Machine-learning estimates for known or invented materials (not simulated directly)

Na3AuO3 (I-43m), at 300 K by ML-r²SCAN → isotopically pure lattice thermal conductivity 4 W/m·K
P21/c HfO2(10-1) on Pnma Ca2GeO4(101) by ML-r²SCAN+rVV10 with HSE06 band edges → ΔE_v (HfO2 relative to Ca2GeO4) 0.5 eV
gallium antimonide (110) (F-43m) on a copper(100) (Fm-3m) substrate, lattice match 2 by ML-r²SCAN+rVV10 (remark: this method failed a lab check) → work of separation per unit area 1.8 J m-2
Bi2CuF12 (I41/acd) by ML-r²SCAN+U → hole mass 13 m_e
Cu3TiO4 (C2/m) by ML-r²SCAN+U and HSE06 → electronic contribution to the dielectric constant 5.7
copper(111)–corundum-structured gallium oxide (01−12) interface by ML-r²SCAN+rVV10 (remark: this method failed a lab check) → interface separation energy 1.4 J m-2
HfIr3(110) (Pm-3m)/AlGaAs2(001) (P-4m2) [zincblende (100)] stack by ML-r²SCAN+rVV10 with HSE06 band edges (remark: this method failed a lab check) → n-type Schottky barrier 1.0 eV
Tm2O3 (thulia) (Fddd) by ML-r²SCAN → electronic contribution to the dielectric constant from r2SCAN 3.8
Cu2BeSiS4(001) (I-42m), from the bulk band edges by ML-r²SCAN+rVV10 → IP 4.5 eV
Na10Al6Ga4Ru15 (R-3m) by ML-HSE → predicted E_gap 0.0 eV
Gd2AuBi4(103) (P-4m2) by ML-r²SCAN+rVV10 → E_surf 0.8 J m-2
amorphous Sn50Zn33Hf12In5 oxide by ML-r²SCAN+rVV10 (remark: a learned potential made the glass) → Young's modulus 122 GPa
PbBiVO5 (C2) by ML-r²SCAN and HSE06 → electronic contribution to the dielectric constant 4.6
Rb6Ga2Ni9Se12S3 (Fmmm), at 300 K by ML-r²SCAN → isotopically pure lattice thermal conductivity 1.0 W/m·K
UP2Se6 (P42/m), at 300 K by ML-r²SCAN+rVV10 → isotopically pure lattice thermal conductivity 1.3 W/m·K
La(PtO3)(OH) (P212121) by ML-HSE → predicted E_gap 3.4 eV